About these data: all values are estimated by a machine-learned model of the named method and are neither calculated nor measured. Some random noise has been added.

Applied to Sb(0001) in contact with Hf-ended HfB2(0001) (aluminium diboride structure) across an interface containing Si at a dose of 9.8e14 cm^-2 (remark: not checked against measurements), ML-predicted r2SCAN gives the separation energy per unit area (after relaxation, impurity kept on the side that minimizes the energy) as 0.6 J/m².
Property: relaxed adhesion energy (work per area to split the interface, minimized over which surface keeps the impurity); system: the Sn(100)/ReB2(11-20) (rhenium diboride structure) junction incorporating F at an areal density of 6.2 nm^-2 (remark: not checked against measurements); ML-predicted r2SCAN value: 1.1 J/m2.
The ML-predicted r2SCAN data give the relaxed work of separation (impurity left on the energetically preferred surface) for Re(0001) on AlN(11-20) (wurtzite structure) with a sheet density of 8.7e14 Al atoms per cm² where the two meet (remark: not checked against measurements) as about 2.4 J/m2.
ML-predicted r2SCAN+rVV10 predicts the relaxed work of separation for Pd2Si(11-21) (Fe2P structure) covered first with 5.6 atoms of Mg per square nanometre and then with Ru(0001) (remark: this method has passed no lab check, and failed one on pairs that react) to be about 3.7 J/m².
The ML-predicted r2SCAN+rVV10 prediction for the film-substrate work of separation (including relaxation, with the impurity remaining on the surface where it is more stable) of Au(001) on C-ended WC(0001) (tungsten carbide structure) with 10.3 atoms/nm² of F where the two meet (remark: this method has passed no lab check, and failed one on pairs that react) is 0.56 J/m².
Density functional theory with ML-predicted r2SCAN+rVV10 puts the interfacial work of separation for TiAl(101) deposited over 8.8 C atoms per square nanometre on anti-CdI2-type Ta2C(01-12) (remark: this method has passed no lab check, and failed one on pairs that react) at 3.5 J/m².
This section concerns the Pt(001)/RuO2(110) (rutile structure) interface with 3.1e14 B atoms per square centimetre (remark: this method has passed no lab check, and failed one on pairs that react), whose relaxed interfacial work of separation in ML-predicted r2SCAN+rVV10 is 1.8 J/m2.
